Estimates from a network trained on simulations for materials that may not exist (not simulated directly).

formula	symmetry	system	method	remark	(1+/0) defect level above the top of the valence band [eV]
YF₃	No. 176	S(F) center	ML-r²SCAN with HSE06 band edges	further charges may be stable	3.93
AgInW₂O₈	No. 13	Hᵢ center	ML-r²SCAN with HSE06 band edges	further charges may be stable	2.76
BiI₃	No. 162	Te(Bi) center	ML-r²SCAN+rVV10 with HSE06 band edges	further charges may be stable	1.45
Cu4SiP8	I41/a	Ge on P's site	ML-DD-RSH-CAM	further charges may be stable	0.18
erbium silver sulfide (ErAgS2)	#62	Er-on-Ag antisite defect	ML-HSE06	further charges may be stable; 4f levels left out	2.45
ordered Ba₀.₅Sr₀.₅Ge₂P₂	No. 105	V(P) center	ML-DD-RSH-CAM	further charges may be stable	0.63
CuIn₃P₂Te₂	No. 115	F(Te) center	ML-HSE06	further charges may be stable	0.79
Ag₃Pb₂Cl₇	No. 8	V(Cl) center	ML-HSE06	further charges may be stable	2.20
Cu2Ga2Se3S	C2	Ga on Cu's site	ML-HSE06	further charges may be stable	1.17
ordered In₀.₅Ga₀.₅N	No. 122	Hᵢ center	ML-DD-RSH-CAM	further charges may be stable	1.60
Ba₂Ti₃O₈	No. 186	Hᵢ center	ML-HSE06	further charges may be stable	3.57
Sr₃As₄	No. 43	O(As) center	ML-r²SCAN+rVV10 with HSE06 band edges	further charges may be stable	0.38
MgCd₂Se₂S	No. 36	Cr(Mg) center	ML-r²SCAN+rVV10 with HSE06 band edges	further charges may be stable	1.09
ordered Cd₀.₅Zn₀.₅Se	No. 115	In(Cd) center	ML-DD-RSH-CAM	further charges may be stable	2.39
Bi₃GaO₆	No. 148	V(Bi) center	ML-r²SCAN with HSE06 band edges	further charges may be stable	0.84
Sn2Ti3O8	C2/m	O vacancy	ML-HSE06	further charges may be stable	1.87